Values estimated by a neural network for materials that may not exist (not first-principles results).

ML-DFT-r2SCAN run on PrHf2F11 in Ibam finished: hole eff. mass = 11.2 m_0
ML-DD-RSH-CAM run on cadmium phosphide CdP4 in P21/c, monoclinic, P-site N (remark: further charges may be stable) finished: (1-/0) thermodynamic transition level above the valence band edge = 0.84 eV
ML-DFT-HSE06 run on Nd2Tb4O10 in P2/m, monoclinic finished: high-frequency dielectric constant = 3.87
ML-DFT-r2SCAN run on intermetallic Au3Ga in Fm-3m, cubic, gallium–gold anti-site defect pair, charge: 0 finished: total energy change on exchanging the positions of two nearby atoms = 0.37 eV
ML-DFT-r2SCAN run on In4Hf3GeS10 in P-1, triclinic finished: formation energy from the elements = -1.13 eV atom⁻¹
an ML model of a learned potential run on a-Ge–Te–Se–S (34 at.% Ge, 22 at.% Te, 22 at.% Se and 22 at.% S) finished: dens. = 4.14 g cm⁻³
ML-DFT-HSE06 run on ScAlWO6 in P-31c finished: predicted bandgap energy = 4.33 eV
ML-r2SCAN+rVV10 run on MgCaTeSe in P63mc, hexagonal finished: hole eff. mass = 0.73 m_0
ML-r2SCAN+rVV10 run on CsTlS2H2 in I4/m, tetragonal finished: hole eff. mass = 1.05 m_0
ML-DFT-r2SCAN run on cerium zirconium oxide CeZr7O16 in P1, triclinic, temp. 300 K finished: phonon thermal conductivity of the isotopically pure crystal = 5.4 W m⁻¹ K⁻¹
ML-HSE06 + spin-orbit coupling run on junction between InAlN (37.5% In) and MgZnO (37.5% Mg), coherently strained to (10−10)-oriented GaN (remark: this method failed a lab check) finished: conduction band offset ΔEc (positive if lower in In0.375Al0.625N) = 0.48 eV
ML-DFT-r2SCAN run on lithium hafnium oxide Li2HfO3 in C2/m, monoclinic (remark: without LO-TO splitting) finished: highest phonon wavenumber at q = 0 (without LO–TO splitting) = 682 cm^-1